# Properties predicted by machine learning for possibly hypothetical materials

We ran ML-DFT (r2SCAN) on Li and Pd on each other's sites in LiPdS2 [P-3m1, trigonal] (charge: 0) and found that its energy to exchange two nearby atoms is 0.49 eV.
We ran ML-r²SCAN+rVV10 on HgSiTe2 [I4/mcm, tetragonal] and found that its plasma frequency is 0.83 eV.